Within ML-r2SCAN+rVV10, In2K3RbI6 (Cm) is found to have a predicted energy band gap of 2.96 eV.
Within ML-r2SCAN+rVV10, non-crystalline Ta0.62Hf0.2Al0.18O2.22 (remark: a learned potential made the glass) is found to have a dens. of 7.37 g/cm³.